Source of all values: a machine-learned model estimating the named method's output, not calculations or measurements. Some random noise has been added.

System: a complex of the titanium self-interstitial and a barium atom occupying a strontium lattice site in antiferrodistortive STO; functional: ML-estimated HSE06 hybrid DFT; binding energy Eb (> 0 is attractive) for neutral defects: 0.37 eV.
The segregation energy (energy change on moving the dopant from inside the semiconductor to its most stable interface site) that ML-estimated r2SCAN meta-GGA assigns to amorphous Al0.5Ca0.5O0.91N0.23 on Si3Ge(001) with Cu at an interstitial site at the interface (remark: an idealized interface; a learned potential made the glass) is -0.5 eV.
For a system consisting of a sulfur atom occupying an oxygen lattice site adjacent to a chlorine atom occupying an oxygen lattice site in HfSiO<sub>4</sub> (I4<sub>1</sub>/amd, tetragonal), the ML-estimated HSE06 hybrid DFT binding energy E<sub>b</sub> (neutral defects, energy cost of separating the pair) is 0.0 eV.
The ML-estimated r2SCAN meta-GGA functional places the segregation energy (dopant energy at the best interface site minus that inside the semiconductor) for the Zn-on-Ge substitution at the junction of Lu5Si3 and Ge(001) (remark: an idealized interface) at -1.1 eV.
For Ru in an interstitial position adjacent to Mo in an interstitial position in sinoite (Si₂N₂O), the binding energy (positive if they attract) (between neutral defects) at the ML-estimated HSE06 hybrid DFT level of theory is about 3.25 eV.
The entry for Cu(111)/HfSiO4(100) with Al at an areal density of 14.0 nm^-2 between film and substrate (remark: not checked against measurements) records the ML-estimated r2SCAN meta-GGA relaxed separation energy per unit area as 0.72 J/m².
The binding energy (positive if they attract) (between neutral defects) for a substitutional Na impurity next to a substitutional Sb impurity in silicon-I, according to ML-estimated HSE06 hybrid DFT, is 1.65 eV.
Here the cluster binding energy (isolated neutral vacancy and dopants minus the neutral cluster) for a monovacancy with one Bi and one Al substituted in its first shell in diamond-cubic Ge (Fd-3m) is given by ML-estimated HSE06 hybrid DFT as about 2.6 eV.
Modelling the Nb(110)/polar orthorhombic hafnia-type ZrO2(100) boundary decorated with 11.7 atoms/nm² of Cl (remark: this method failed a lab check: a work of adhesion's change between two substrates) with ML-estimated r²SCAN+rVV10, one finds that the work of separation is 0.54 J/m².
ML-estimated HSE06 hybrid DFT binding energy of the complex (energy released on pairing) for neutral pair from neutral constituents for a nearest-neighbor P(Sn)–Au(Sn) pair in tetragonal SnO: 0.7 eV.
The short answer is that the ML-estimated r²SCAN+rVV10 work of separation (relaxed separated slabs minus the joined interface, per unit area, with the impurity on its preferred side) for the Nb(110)-on-NbO(110) interface carrying 0.85 ML of N (remark: this method has passed no lab check, and failed one on pairs that react) is 3.6 J/m².
